Compound & Symmetry & Method & Drude plasma frequency [eV] \\
\hline
tetragonal NdCoSi & P4 & ML-r²SCAN & 1.4 \\
Sc2TiMnSi2 & P-4m2 & ML-r²SCAN & 2.3 \\
tetragonal Sr2MgPt4Ge3 & P-4m2 & ML-r²SCAN & 4.4 \\
tetragonal Sc3Zr2Sn3 & P422 & ML-r²SCAN & 1.8 \\
rhombohedral Sr3Pt7Ge2 & R-3m & ML-r²SCAN & 3.7 \\
orthorhombic Mn4SiC2S & Pmm2 & ML-r²SCAN & 2.2 \\
cubic HfCrZn4 & F-43m & ML-r²SCAN & 2.5 \\
tetragonal Y4Ru3In & P4/mmm & ML-r²SCAN & 4.6 \\
trigonal Ni4GaAl2 & P-3 & ML-r²SCAN & 4.5 \\
TmCu2Mg & Fm-3m & ML-r²SCAN & 6.1 \\
monoclinic La2NbN3 & C2/c & ML-r²SCAN & 1.7 \\
Y2HfMg6Bi6Pt & Cmmm & ML-r²SCAN & 2.4 \\
orthorhombic BaSr5Zn6 & Cmmm & ML-r²SCAN & 4.1 \\
Cu3TiTe4 & P-43m & ML-r²SCAN+rVV10 & 2.3 \\
orthorhombic SrNdCu3 & Cmcm & ML-r²SCAN & 3.7 \\
trigonal GaIr2O6 & P31m & ML-r²SCAN & 1.3 \\
orthorhombic Y3RhPt2Zn2Sn & Amm2 & ML-r²SCAN & 3.6 \\
orthorhombic FePtSi2 & Pmc2_1 & ML-r²SCAN & 2.3 \\
monoclinic Ag2Ni2RhO6 & C2/m & ML-r²SCAN+U & 1.3 \\
tetragonal HfAl2Zn5Fe12Ni4 & P4/mmm & ML-r²SCAN & 3.9 \\
Sc5HfPt6 & Immm & ML-r²SCAN & 6.0 \\
tetragonal Lu7Bi8HfO32 & I4 & ML-r²SCAN & 1.5 \\
Ca2Cr2Ge2C & Pmna & ML-r²SCAN & 2.0 \\
orthorhombic TaRu3 & Imm2 & ML-r²SCAN & 5.9 \\
cubic Ga5S8 & F-43m & ML-r²SCAN & 1.5 \\
Ca3La2Au2 & C2/m & ML-r²SCAN & 2.3 \\
rhombohedral Ti9In4C6 & R-3m & ML-r²SCAN & 3.2 \\
Na3Gd5Pd12Pt3 & I4/mmm & ML-r²SCAN & 3.1 \\
orthorhombic Mg14MnTl & Pmc2_1 & ML-r²SCAN & 4.6 \\
Y8FeCo2 & C2/m & ML-r²SCAN & 1.6 \\
BaPt4Si6 & P-6m2 & ML-r²SCAN & 4.1 \\
rhombohedral Sr2Ca2Zn3In6Ga7 & R3m & ML-r²SCAN & 3.6 \\